Estimated by a model fitted to DFT

## orthorhombic barium titanate (100) with an YPo(100) overlayer
surrogate r2SCAN+rVV10 results
remark: this method failed a lab check: work of separation
work of separation: 1.43 J m-2

## diyttrium carbide (0001) with a dimolybdenum carbide (101) overlayer
surrogate r2SCAN+rVV10 results
work of separation: 3.2 J m-2

## NbRh3(110) with an YPt2(110) overlayer
surrogate r2SCAN+rVV10 results
work of separation: 4.61 J m-2

## Mo-terminated A15-structured trimolybdenum silicide (110)/rhodium(111) interface
surrogate r2SCAN+rVV10 results
remark: this method has passed no lab check, and failed one on pairs that react
work of separation: 5.16 J m-2

## DyNiSb(100) with a dimolybdenum nitride (001) overlayer
surrogate r2SCAN+rVV10 results
remark: this method failed a lab check: work of separation
work of separation: 2.91 J m-2

## MgAl2Se4(0001) with a RbDyO2(10-14) overlayer
surrogate r2SCAN+rVV10 results
work of separation: 0.33 J m-2

## Gd3BiO3(001) with a calcium fluoride (111) overlayer
surrogate r2SCAN+rVV10 results
work of separation: 0.84 J m-2

## potassium aurate (001) with a ruthenium diphosphide (010) overlayer
surrogate r2SCAN+rVV10 results
work of separation: 0.33 J m-2

## Fm-3m TiC(100) on Fm-3m CaO(100)
surrogate r2SCAN+rVV10 results
remark: this method failed a lab check: work of separation
work of separation: 0.69 J m-2

## AlInP2(112) [zincblende (110)] with a lithium fluoride (100) overlayer
surrogate r2SCAN+rVV10 results
work of separation: 0.43 J m-2

## Pnma TiSi(001) on Pna21 ZnSiN2(100)
surrogate r2SCAN+rVV10 results
remark: this method failed a lab check: work of separation
work of separation: 2.12 J m-2

## NdZn(100) with a zirconium monotelluride (11-20) overlayer
surrogate r2SCAN+rVV10 results
work of separation: 1.93 J m-2